Machine-learning estimates for materials that may not exist (not simulated directly):

When GaCd3Ba (I4mm) is calculated with ML-r2SCAN+rVV10, the formation energy is -0.3 eV per atom.

We ran an ML model of the study of adsorption in HSE06+D4 (starting from r2SCAN's structures) on a Gd3EuS4(111) slab (Pmmm) and found that its adsorption energy of OH by HSE06+D4 is -1.9 eV.

When amorphous Si72Mg24Ge4 oxide is calculated with ML-r2SCAN+rVV10 (remark: a learned potential made the glass), the Young's modulus is 74 GPa.

When an isolated Ga solute atom in Al is calculated with ML-DFT-r2SCAN, the heat of solution from its element is 0.3 eV.

When the Se self-interstitial (Se_i) in ZnCd3Se4 (I-42m) (growth conditions giving the lowest defect formation energy) is calculated with ML-r2SCAN+rVV10 with HSE06 band edges (remark: further charges may be stable), the formation energy with Fermi level in mid gap is 1.6 eV.

We ran ML-r2SCAN with hybrid band edges on a-Pr0.6Ti0.4O1.7 in contact with Ge7Sn (remark: a learned potential made the glass; this method failed a lab check; 4f levels left out) and found that its electron barrier is 2.8 eV.

When PdCo5 (P4/mmm) is calculated with ML-DFT-PBEsol, the phonon-limited resistivity at 300 K is 3.5 μΩ cm.

When fcc Pt (110) on a monoclinic SrGeO3 (11-1) substrate is calculated with ML-r2SCAN+rVV10 (remark: this method failed a lab check), the work of separation is 1.1 J/m².

We ran ML-r2SCAN with HSE06's shift on amorphous Ga37B34Se29 (remark: a learned potential made the glass; this method failed a lab check) and found that its predicted Tauc gap is 1.6 eV.

When non-crystalline Sc-Mg-Si-O (cation ratio Sc:Mg:Si = 42:30:28) is calculated with an ML model of a learned potential, the density is 3.2 g/cm³.

We ran ML-DFT-r2SCAN on VPt2Zr3 (P212121) and found that its predicted band gap is 0.0 eV.

We ran ML-r2SCAN+rVV10 with HSE06 band edges on the rhombohedral Ba2PCl (0001)/orthorhombic Sr3Sn2O7 (100) heterojunction and found that its valence offset (film less substrate) is 1.8 eV.

When amorphous Sn58Si42 oxide is calculated with ML-r2SCAN+rVV10 (remark: a learned potential made the glass), the density is 4.6 g/cm³.

We ran ML-DFT-r2SCAN on VHfAlO6 (P21/m) and found that its static dielectric constant is 22.

When La2MgIr2Ga (Ibam) is calculated with ML-DFT-r2SCAN, the plasma frequency is 3.2 eV.

When the cubic PbS (100)/tetragonal Ba4As2O (001) heterojunction is calculated with ML-r2SCAN+rVV10 with HSE06 band edges, the valence offset (film less substrate) is 0.0 eV.

We ran ML-DFT-r2SCAN on crystalline MoTc in contact with a-ZrO2 (remark: a learned potential made the glass) and found that its unrelaxed work of separation is 2.7 J/m².

We ran ML-DFT-r2SCAN on the (011) surface of Ba2Sb2S5 (P212121) and found that its ionization energy is 4.8 eV.

When Ir4ON3 (Pm-3m) is calculated with ML-DFT-r2SCAN, the phonon-limited resistivity at 300 K is 16 μΩ cm.

We ran ML-PBEsol+SOC on Mo2InAlHf2 (P31c) and found that its phonon-limited resistivity at 300 K is 71 μΩ cm.

When a NbNa3S4(210) slab (Fdd2) is calculated with an ML model of the study of adsorption in HSE06 (starting from r2SCAN+rVV10's structures), the adsorption energy of CO by HSE06 is -0.3 eV.

We ran ML-DFT-r2SCAN on LaRhGa4Al2 (P4/mmm) and found that its bulk modulus is 95 GPa.

We ran ML-GW (G0W0@r2SCAN) on RbSr4(BO3)3 (P-1) and found that its predicted band gap is 7.0 eV.

We ran ML-DFT-HSE06 on AuSCl (P-1) and found that its predicted band gap is 1.3 eV.